Neither calculated nor measured, every value below is a machine-learned model's estimate of what the named method would find. Some random noise has been added.

We consider a substitutional magnesium impurity at the germanium site adjacent to a substitutional lithium impurity at the silicon site in zinc blende GeSi (ordered alloy), for which the estimated HSE06 pairing energy (positive = bound) for neutral pair from neutral constituents is about 1.9 eV.
Method: estimated HSE06; property: pair binding energy (energy released on pairing) for neutral defects; structure: the Cu-Nb pair (Cu_Ti–Nb_Ti) in rutile TiO2 (P42/mnm); value: about 3.0 eV.
What does estimated HSE06 give for the pair binding energy (neutral defects, energy cost of separating the pair) of the Li–F complex (Li_i–F_Ge) in zinc-blende SiGe (F-43m, an ordered alloy)? about 1.89 eV.
Modelling the Co_Ge-Cu_i complex in zinc-blende Si0.5Ge0.5 (chemically ordered alloy) with estimated HSE06, one finds that the association energy for neutral defects (positive means attraction) is 2.31 eV.
Note on a cluster of three B substituted next to a vacancy in diamond cubic Si with Au at an interstitial site attached: capture energy (drop in energy on adding one neutral interstitial to the neutral cluster) with estimated HSE06 is 5.0 eV.
System: the Ru(0001)/NbC(001) boundary decorated with F at 10.0 atoms per nm² (remark: this method has passed no lab check, and failed one on pairs that react); functional: estimated r2SCAN+rVV10; relaxed work of adhesion: about 1.47 J/m2.
Going by estimated r2SCAN, the interfacial segregation energy (energy at the preferred interface site, taking the semiconductor interior as zero) for the N_i defect where TaNi2Ga meets Si(110) (remark: an idealized interface) should be -1.4 eV.
For the relaxed film-substrate work of separation of the TiN(001)-on-N-terminated Ta2N(-12-11) interface carrying 6.9e14 S atoms per square centimetre (remark: not checked against measurements), estimated r2SCAN yields 0.7 J/m2.
For a single Ru interstitial attached to a dopant-vacancy complex of composition Sn3V in α-germanium, the incremental binding energy (separate cluster and interstitial minus the combined complex, all neutral) expected from estimated HSE06 is 2.3 eV.
For reference, the estimated r2SCAN segregation energy per atom (most stable interface position minus a position inside the semiconductor) for Sn occupying one Si site at the SiGe(100) face beneath a layer of Ti2Pd (remark: an idealized interface) is -0.3 eV.
Density functional theory with estimated r2SCAN puts the relaxed adhesion energy (work per area to split the interface, minimized over which surface keeps the impurity) for Ir(111) on Al-terminated Ti3AlC2(0001) with S at a dose of 7.0e14 cm^-2 trapped beneath the film (remark: not checked against measurements) at 0.80 J/m2.
Estimated relaxed work of separation (cost per unit area of detaching the film, with the impurity on the more favourable face) for Be(0001) on MgF2(101) with 0.08 ML of Si where the two meet (remark: not checked against measurements) (estimated r2SCAN): 0.2 J/m2.
Question: For Ag on C's site next to Ag on C's site in C (Fd-3m), what is the association energy (energy released on pairing) for neutral defects in estimated HSE06? Answer: 0.4 eV.
For a system consisting of a vacancy of Y next to interstitial C in cubic Y2O3 (Ia-3), the estimated HSE06 pair binding energy for neutral pair from neutral constituents (> 0 is attractive) is about 6.7 eV.
